Throughout this document, values are a machine-learned model's estimates of what the named functional would produce, not calculations or measurements. Some random noise has been added.

Based on surrogate r2SCAN, the interfacial segregation energy for the Mo_i defect at the boundary between silicon(001) and a film of hafnium digermanide (remark: an idealized interface) is estimated at about -1.4 eV.
Turning to Te on C's site next to Zr on Si's site in 3C-SiC (F-43m), the surrogate HSE06 binding energy (positive if they attract) (between neutral defects) amounts to 0.4 eV.
For a single phosphorus atom replacing Mo in the first coordination shell of a single gold atom replacing Te in molybdenum ditelluride monolayer, surrogate HSE06 gives the neutral-pair binding energy (positive when the pair is more stable than its separate neutral parts) as 1.5 eV.
Our surrogate HSE06 estimate of the association energy for neutral pair from neutral constituents (energy cost of separating the pair) for substitutional Mo on the Sn site next to substitutional Co on the Sn site in cassiterite (SnO2) is 1.1 eV.
Result for an extra iron atom between lattice sites at the interface between Pd2Ge and silicon(111) (remark: an idealized interface), surrogate r2SCAN level, solute segregation energy (energy with the dopant at its preferred interface site less that with it in the semiconductor): about -1.79 eV.
In the case of molybdenum disulfide monolayer with yttrium occupying one Mo site sitting right next to one manganese atom adsorbed on the sheet (remark: all defects neutral), the pairwise binding energy from surrogate HSE06 is 2.6 eV.
Turning to a substitutional Cu impurity at the In site paired with interstitial Hf (Cu_In–Hf_i) in CuAu-type As2GaIn (alloy with ordered site occupancy), the surrogate HSE06 binding energy (> 0 is attractive) for neutral pair from neutral constituents amounts to 1.36 eV.
The table lists the surrogate r2SCAN segregation energy (minimum dopant energy over interface sites minus its energy within the semiconductor) for the lithium interstitial where Er5Si3 meets germanium(001) (remark: an idealized interface) as about -1.2 eV.
This section concerns interstitial Pd next to interstitial S in diamond-cubic Ge (Fd-3m), whose binding energy (positive if they attract) (between neutral defects) in surrogate HSE06 is 0.47 eV.
The surrogate HSE06 result for the binding energy (positive if they attract) (between neutral defects) of substitutional yttrium on the silicon site complexed with interstitial nitrogen in zinc-blende SiGe (alloy in an ordered configuration) is 1.6 eV.
